Surrogate-model predictions

{"formula": "alpha-quartz silica", "case": "Li-P pair (LiSi–PO)", "xc": "ML-HSE06", "remark": "shallow levels aren't counted", "(2+/+) level relative to the valence band maximum [eV]": 2.14}
{"formula": "romarchite (tin monoxide)", "case": "C-vacancy pair (CSn–VO)", "xc": "ML-predicted HSE06", "remark": "shallow levels aren't counted", "(+/0) level relative to the valence band maximum [eV]": 0.47}
{"formula": "beta-Si3N4", "sg": "P63/m", "case": "La on Si's site next to interstitial K", "xc": "ML-predicted HSE06", "remark": "shallow levels aren't counted", "(+/0) level relative to the valence band maximum [eV]": 0.78}
{"formula": "α-alumina", "case": "As-Mg pair (AsO–MgAl)", "xc": "surrogate HSE06", "remark": "shallow levels aren't counted", "(2+/+) level relative to the valence band maximum [eV]": 2.06}